Output of a DFT surrogate for materials that may not exist (not simulated directly):

We ran ML-r²SCAN on Ca4Pt2Si (space group P4/mmm) and found that its predicted band gap is 0.00 eV.
We ran ML-HSE06 with spin–orbit coupling on the junction between InAs and Ga0.9375In0.0625Sb on a (110) GaSb substrate (remark: this method failed a lab check) and found that its hole barrier from the first layer into the second is -0.63 eV.
When CsZnAs (space group P63/mmc) is calculated with ML-r2SCAN+rVV10, the mean electron mass is 0.116 electron masses.
When the Pt(110)–SnO monolayer interface is calculated with ML-r2SCAN+rVV10 with HSE06 band edges (remark: this method failed a lab check), the electron barrier is 2.16 eV.
We ran ML-r²SCAN on K2Pt3SnS6 (space group R-3m) (temperature: 300) and found that its mean lattice thermal conductivity with one isotope of each element at 300 K by the Boltzmann equation in r2SCAN is 2.20 W/(m K).
We ran ML-r²SCAN on Ti4V8Ag9Ru3 (space group P1) and found that its plasma frequency is 2.07 eV.
We ran ML-HSE06 with spin–orbit coupling on the junction between Ga0.5In0.5As and Mg0.5625Cd0.4375S on a (001) InP substrate (remark: this method failed a lab check) and found that its electron barrier from the first layer into the second is 0.61 eV.
When Cd(BF4)(PF6) (space group P-62m) is calculated with ML-HSE06, the electronic permittivity is 1.87.